Cs1 Cu1 Gd2 Te4 (111) surface (C2/m)
functional: ML-DFT-r2SCAN
surface energy per unit area: 0.33 J/m^2

Fr6 S1 Te2 (001) surface (I4/mmm)
functional: ML-r²SCAN+rVV10
surface energy per unit area: 0.19 J/m^2